Machine-learning estimates, not calculations

Within estimated r2SCAN+rVV10, cubic YP(100) deposited on orthorhombic Mg2SiO4(101) (remark: this method failed a lab check: work of separation) is found to have a separation work of 1.26 J/m2.
tetragonal Ti5Se4(100) deposited on cubic MgAu(110) was studied in estimated r2SCAN+rVV10, where its separation work equals 0.88 J/m2.
Within estimated r2SCAN+rVV10, I4/mmm ZrH2(101) on I4/mcm CuAl2(101) is found to have a separation work of 2.09 J/m2.
Within estimated r2SCAN+rVV10, hexagonal BaAgSb(10-10) deposited on orthorhombic K2S3(100) is found to have a separation work of 0.77 J/m2.
L12 CuAu3(111) deposited on orthorhombic PbO(100) was studied in estimated r2SCAN+rVV10 (remark: this method failed a lab check: work of separation), where its separation work equals 0.63 J/m2.
hexagonal Ti(10-10) deposited on hexagonal BN(0001) was studied in estimated r2SCAN+rVV10 (remark: this method failed a lab check: work of separation), where its separation work equals 0.83 J/m2.
tetragonal TiAl(110) deposited on CsCl-type SmRh(100) was studied in estimated r2SCAN+rVV10, where its separation work equals 4.05 J/m2.
Within estimated r2SCAN+rVV10, orthorhombic SrZrO3(101) deposited on orthorhombic PtGeSe(010) is found to have a separation work of 0.69 J/m2.
orthorhombic Cr3C2(101) deposited on fcc Ni(110) was studied in estimated r2SCAN+rVV10, where its separation work equals 4.09 J/m2.
cubic Ir(111) deposited on hexagonal CdSe(11-20) was studied in estimated r2SCAN+rVV10 (remark: this method failed a lab check: work of separation), where its separation work equals 1.55 J/m2.
Pm-3m TiRu(100) on R-3m Ba2NF(01-12) was studied in estimated r2SCAN+rVV10 (remark: this method failed a lab check: work of separation), where its separation work equals 0.81 J/m2.
Within estimated r2SCAN+rVV10, rhombohedral NiS(11-20) deposited on orthorhombic Cu3Sn(001) is found to have a separation work of 1.38 J/m2.
Fddd TiGe2(010) on P63/mmc K3Sb(0001) was studied in estimated r2SCAN+rVV10 (remark: this method failed a lab check: work of separation), where its separation work equals 0.56 J/m2.
Within estimated r2SCAN+rVV10, fcc Th(110) deposited on hexagonal WB2(10-12) is found to have a separation work of 3.44 J/m2.
hexagonal CuAlO2(11-20) deposited on tetragonal ZnF2(101) was studied in estimated r2SCAN+rVV10, where its separation work equals 1.63 J/m2.
Within estimated r2SCAN+rVV10, monoclinic NbAs2(20-1) deposited on SiO2(100) (P41212) (remark: this method failed a lab check: work of separation) is found to have a separation work of 1.72 J/m2.
cubic PdCu3(110) deposited on cubic TbHg(110) was studied in estimated r2SCAN+rVV10, where its separation work equals 3.18 J/m2.
Fm-3m Ac(111) on R-3c Ga2O3(0001) was studied in estimated r2SCAN+rVV10 (remark: this method failed a lab check: work of separation), where its separation work equals 2.34 J/m2.
Within estimated r2SCAN+rVV10, cubic HfRu(110) deposited on monoclinic Ta2O5(110) (remark: this method failed a lab check: work of separation) is found to have a separation work of 2.1 J/m2.
P63/mmc Pt2B(0001) on P-31m CaSb2O6(11-20) was studied in estimated r2SCAN+rVV10 (remark: this method failed a lab check: work of separation), where its separation work equals 2.26 J/m2.
sulvanite-type Cu3VSe4(100) deposited on perovskite CaSnO3(010) was studied in estimated r2SCAN+rVV10, where its separation work equals 1 J/m2.
Within estimated r2SCAN+rVV10, R-3m SrSn2As2(0001) on Fm-3m Al(111) is found to have a separation work of 0.68 J/m2.
α-Ga(001) deposited on monoclinic In6S7(001) was studied in estimated r2SCAN+rVV10 (remark: this method failed a lab check: work of separation), where its separation work equals 0.77 J/m2.
Within estimated r2SCAN+rVV10, tetragonal TaAs(103) deposited on tetragonal Ti4O5(101) is found to have a separation work of 2.79 J/m2.